# Learned estimates of DFT results for materials that may not exist (not simulated directly)

## Mg5Rh (C2/m)
ML-r2SCAN meta-GGA results
reflectivity at 550 nm: 66.2 %